Source of all values: a machine-learned model estimating the named method's output, not calculations or measurements. Some random noise has been added.

Density functional theory with ML-r2SCAN+rVV10 puts the relaxed interfacial work of separation for PdSi(111) (MnP structure) covered first with a sheet density of 9.8e14 H atoms per cm² and then with Au(111) (remark: this method has passed no lab check, and failed one on pairs that react) at about 1.4 J/m².
Method: ML-r2SCAN+rVV10; property: work of separation; structure: Cu(001)/TaN(001) (rock salt structure) with 1.2e15 atoms/cm² of F between film and substrate (remark: this method has passed no lab check, and failed one on pairs that react); value: 0.9 J/m².
For the Pd(111)/MoB(112) (α-MoB structure) junction incorporating Cl impurities at 1.1e15 cm⁻² (remark: not checked against measurements), the ML-r2SCAN relaxed work of separation is 0.52 J/m2.
Result for an interface holding 7.2 atoms/nm² of Zr between Bi(0001) and Mo-ended MoB2(0001) (rhombohedral MoB2 structure) (remark: this method has passed no lab check, and failed one on pairs that react), ML-r2SCAN+rVV10 level, work of adhesion (energy per area to part the interface into relaxed surfaces, leaving the impurity where the energy is lower): 2.8 J/m2.
The ML-r2SCAN functional places the interfacial work of separation (both surfaces relaxed, impurity retained by the one that binds it more strongly) for the Ir(111)/TiN(110) (rock salt structure) junction incorporating 11.1 atoms/nm² of C (remark: not checked against measurements) at 3.6 J/m2.
The relaxed work of separation obtained with ML-r2SCAN+rVV10 for the Ir(111)/TaN(001) (rock salt structure) boundary decorated with a sheet density of 2.1e14 O atoms per cm² (remark: this method has passed no lab check, and failed one on pairs that react) is 3.4 J/m².
The ML-r2SCAN+rVV10 result for the relaxed adhesion energy (work per area to split the interface, minimized over which surface keeps the impurity) of the interface between Al3Sc(111) and VSi-ended A15-type V3Si(001) containing F at 0.75 monolayer coverage (remark: this method has passed no lab check, and failed one on pairs that react) is 1.19 J/m2.
Estimated film-substrate work of separation (including relaxation, with the impurity remaining on the surface where it is more stable) for X2 oxyorthosilicate-type Y2SiO5(-111) covered first with a sheet density of 7.9e14 B atoms per cm² and then with W(110) (remark: not checked against measurements) (ML-r2SCAN): 1.32 J/m2.
The ML-r2SCAN+rVV10 value of the impurity-modified work of separation for Si-ended X1 oxyorthosilicate-type La2SiO5(010) covered first with N at a dose of 2.4e14 cm^-2 and then with K(110) (remark: this method failed a lab check: a work of adhesion's change between two substrates) is 1.1 J/m2.
Within the ML-r2SCAN approximation, the work of separation (relaxed separated slabs minus the joined interface, per unit area, with the impurity on its preferred side) for the CoAl(110)/Ta-ended tungsten carbide-type TaN(10-11) interface with Cl at 2/3 monolayer coverage (remark: not checked against measurements) takes the value 1.19 J/m2.
The work of separation (relaxed separated slabs minus the joined interface, per unit area, with the impurity on its preferred side) for bixbyite-type Y2O3(110) covered first with 3.8e14 N atoms per square centimetre and then with Ga(010) (remark: not checked against measurements), according to ML-r2SCAN, is 1.2 J/m².
The value we adopt for the ML-r2SCAN+rVV10 relaxed separation work of an interface holding an amount of F equivalent to 1.67 ML between Ba(110) and Zr-ended ZrB2(0001) (aluminium diboride structure) (remark: this method has passed no lab check, and failed one on pairs that react) is about 1.11 J/m².
For the Mo(110)/Ga2O3(100) (β-gallia structure) interface after the addition of N impurities at 1.3e15 cm⁻² (remark: not checked against measurements), the ML-r2SCAN film-substrate work of separation (including relaxation, with the impurity remaining on the surface where it is more stable) is about 0.4 J/m2.
Applied to the W(110)/ZrN(001) (rock salt structure) stack with 2.4e14 H atoms per square centimetre between the layers (remark: not checked against measurements), ML-r2SCAN gives the relaxed work of separation (cost per unit area of detaching the film, with the impurity on the more favourable face) as about 2.1 J/m2.
For the interface between Ag(001) and FeB-type HfSi(111) containing 14.5 atoms/nm² of Cl (remark: this method has passed no lab check, and failed one on pairs that react), ML-r2SCAN+rVV10 gives the relaxed film-substrate work of separation as 0.3 J/m2.
The ML-r2SCAN+rVV10 prediction for the relaxed separation work (lower of the values for leaving the impurity on the film or on the substrate) of an overlayer of Mo(110) on polar orthorhombic hafnia-type HfO2(100) with 0.64 ML of N at the buried interface (remark: this method failed a lab check: a work of adhesion's change between two substrates) is 1.8 J/m2.
Using ML-r2SCAN+rVV10, we find that the relaxed work of separation (impurity left on the energetically preferred surface) for AgMg(110) on TiSi-ended Mn5Si3-type Ti5Si3(10-11) with a sheet density of 1.3e15 F atoms per cm² between them (remark: this method has passed no lab check, and failed one on pairs that react) is 1.03 J/m².
Within ML-r2SCAN, the relaxed film-substrate work of separation for the Sn(100)/YB6(111) (calcium hexaboride structure) boundary decorated with 2.6 atoms/nm² of Cl (remark: not checked against measurements) comes to about 0.40 J/m2.
